Estimated by a model fitted to DFT

ML-predicted HSE06 predicts that phosphorus replacing a gallium atom paired with interstitial beryllium in β-Ga2O3 has a complex binding energy with E_F at mid-gap of -0.97 eV. ML-estimated HSE06 gives a vacancy on the C sublattice paired with one Ga atom in place of a host C atom at nearest-neighbour distance in 4H-SiC a complex binding energy, Ga_C(-1) + v_C(+1) → Ga_C–v_C(0) of 1.82 eV.